Machine-learning estimates for real and hypothetical materials.

| Crystal | Symmetry | System | Theory | Energy of formation [eV] |
|---|---|---|---|---|
| Mg2MnVO6 | P1 | neutral V vacancy, V-rich | ML-r2SCAN+U | 9.85 |